Estimates only: a machine-learned model predicted what each named method would give, and no value below is a calculation or measurement. Some random noise has been added.

For the interface between TiN(001) and HfSi(111) (FeB structure) containing B at a coverage of 0.09 ML (remark: not checked against measurements), we find the ML-predicted r2SCAN impurity-modified work of separation to be 1.6 J/m2.
The ML-predicted HSE06 number for the neutral-pair binding energy (positive when the pair is more stable than its separate neutral parts) of S at a site normally held by O adjacent to an extra S atom between lattice sites in MgO is 0.0 eV.
The entry for the first-neighbour pair formed by the Co_Ge substitutional defect and an interstitial Fe atom in SiGe (F-43m) (remark: all defects neutral) records the ML-predicted HSE06 pair binding energy as 1.6 eV.
With the ML-predicted r2SCAN functional, the segregation energy for an extra S atom between lattice sites at the junction of Tl and Ge(001) (remark: an idealized interface) works out to -2.66 eV.
Q: What is the ML-predicted HSE06 association energy (energy released on pairing, with all species neutral) for the nearest-neighbour configuration of the H_O substitutional defect and the Mo interstitial in BeO (P63mc)? A: 3.8 eV.
Property: bulk-to-interface segregation energy; system: Ga occupying one Si site placed at the amorphous Ta0.7Ga0.3O2.2-on-Si(001) interface (remark: an idealized interface; a learned potential made the glass); ML-predicted r2SCAN value: about 0.1 eV.
What does ML-predicted r2SCAN give for the film-substrate work of separation (including relaxation, with the impurity remaining on the surface where it is more stable) of the Au(001)/X2 oxyorthosilicate-type Y2SiO5(-111) interface after the addition of a sheet density of 2.6e14 F atoms per cm² (remark: not checked against measurements)? 1.1 J/m2.
The best-site segregation energy (interface minus semiconductor interior) for a substitutional C atom at the interface that SiGe(001) forms with amorphous Al0.9Mg0.1O1.45 (remark: an idealized interface; a learned potential made the glass), according to ML-predicted r2SCAN, is -1.16 eV.
Checked the ML-predicted HSE06 pair binding energy for polar orthorhombic HfO2 with one Au atom in place of a host Hf atom sitting right next to Te at a site normally held by O (remark: all defects neutral) and got about 2.6 eV.
For the neutral-pair binding energy (positive when the pair is more stable than its separate neutral parts) for Ag at an interstitial site in the first coordination shell of interstitial B in SiGe, ordered as zinc blende (the real alloy is random), the ML-predicted HSE06 value is 1.1 eV.
For a system consisting of the nearest-neighbour pair of O substituting for Te and the Br-on-Te substitution in CdTe (F-43m), the ML-predicted HSE06 association energy (energy released on pairing, with all species neutral) is 0.22 eV.
With exchange and correlation described by ML-predicted HSE06, the defect-pair binding energy for the nearest-neighbour pair of the V_Sn defect and interstitial H in SnO2 (P42/mnm) (remark: all defects neutral) is 3.6 eV.
